ML estimates for real and hypothetical materials:

Calculations on tetragonal Rb2ZnO2 [I4/mmm] with ML-r2SCAN shifted to the HSE06 gap yield a refractive index perpendicular to the c axis at 589 nm of 1.63. With ML-r2SCAN shifted to the HSE06 gap, we obtain for rhombohedral CaAl2O(BO3)2 [R32] a refractive index perpendicular to the c axis at 589 nm of 1.54. With ML-r2SCAN+rVV10 shifted to the HSE06 gap, we obtain for rhombohedral NaAg2SbCl2F4 [R-3] a refractive index perpendicular to the c axis at 589 nm of 1.91. Calculations on YZn3GaO6 [R3m] with ML-r2SCAN shifted to the HSE06 gap yield a refractive index perpendicular to the c axis at 589 nm of 1.94. With ML-r2SCAN+rVV10 shifted to the HSE06 gap, we obtain for rhombohedral MgAl2Te2S2 [R-3m] a refractive index perpendicular to the c axis at 589 nm of 2.54. With ML-r2SCAN+rVV10 shifted to the HSE06 gap, we obtain for rhombohedral TlAgBa2Br6 [R3] a refractive index perpendicular to the c axis at 589 nm of 1.98. With ML-r2SCAN shifted to the HSE06 gap, we obtain for rhombohedral Zn3AlBiO6 [R-3] a refractive index perpendicular to the c axis at 589 nm of 2.14. With ML-r2SCAN+rVV10 shifted to the HSE06 gap, we obtain for rhombohedral RbCs2Cu3Bi2 [R-3m] a refractive index perpendicular to the c axis at 589 nm of 3.83. Calculations on rhombohedral CMn(AsO4)2 [R3] with ML-r2SCAN+U shifted to the HSE06 gap yield a refractive index perpendicular to the c axis at 589 nm of 2.13. With ML-r2SCAN+rVV10 shifted to the HSE06 gap, we obtain for hexagonal K2OsO3 [P63/m] a refractive index perpendicular to the c axis at 589 nm of 1.79. Calculations on hexagonal Tl2OsO3 [P63/m] with ML-r2SCAN+rVV10 shifted to the HSE06 gap yield a refractive index perpendicular to the c axis at 589 nm of 2.61. Calculations on Cs3Hg2Cl7 [I4/mmm] with ML-r2SCAN+rVV10 shifted to the HSE06 gap yield a refractive index perpendicular to the c axis at 589 nm of 1.95. With ML-r2SCAN+U shifted to the HSE06 gap, we obtain for rhombohedral BiMoF6 [R-3] a refractive index perpendicular to the c axis at 589 nm of 1.72. With ML-r2SCAN+rVV10 shifted to the HSE06 gap, we obtain for tetragonal Cs2SnSe2Cl2 [I4/mmm] a refractive index perpendicular to the c axis at 589 nm of 2.21. With ML-r2SCAN+rVV10 shifted to the HSE06 gap, we obtain for Cs2SnBr5Cl [I4mm] a refractive index perpendicular to the c axis at 589 nm of 1.93. Calculations on tetragonal Na2CdSiS4 [I-4] with ML-r2SCAN shifted to the HSE06 gap yield a refractive index perpendicular to the c axis at 589 nm of 2.14. With ML-r2SCAN shifted to the HSE06 gap, we obtain for rhombohedral ErZn3As3 [R-3] a refractive index perpendicular to the c axis at 589 nm of 4.42. Calculations on GdCl3 [P63/m] with ML-r2SCAN shifted to the HSE06 gap yield a refractive index perpendicular to the c axis at 589 nm of 1.90. Calculations on rhombohedral Zn3VBr8 [R-3m] with ML-r2SCAN+U+rVV10 shifted to the HSE06 gap yield a refractive index perpendicular to the c axis at 589 nm of 2.01. Calculations on trigonal SrTaSbO6 [P-31c] with ML-r2SCAN shifted to the HSE06 gap yield a refractive index perpendicular to the c axis at 589 nm of 1.94. Calculations on hexagonal YCd3P3 [P63/mmc] with ML-r2SCAN shifted to the HSE06 gap yield a refractive index perpendicular to the c axis at 589 nm of 4.02. With ML-r2SCAN+rVV10 shifted to the HSE06 gap, we obtain for trigonal CsSrScCl6 [P-31c] a refractive index perpendicular to the c axis at 589 nm of 1.63. With ML-r2SCAN shifted to the HSE06 gap + SOC, we obtain for trigonal RbHgMnBr6 [P312] a refractive index perpendicular to the c axis at 589 nm of 1.78. With ML-r2SCAN shifted to the HSE06 gap + SOC, we obtain for tetragonal Hf2Pd2InAs [I-42d] a refractive index perpendicular to the c axis at 589 nm of 4.70.